Surrogate-model predictions

{"formula": "2H-WSe2", "case": "Sr-on-W substitution directly beside Ti on the W sublattice", "xc": "estimated HSE06", "remark": "shallow levels aren't counted", "transition level for -1/-2 relative to the VBM [eV]": 0.94}